* triclinic Ag2CrCl6 (space group P-1): ML-DFT-HSE06 predicted Eg 0.07 eV
* Pb(001)/LiNbO3(11−20) interface: ML-r2SCAN+rVV10 with HSE06 band edges Schottky barrier to the conduction band 0.64 eV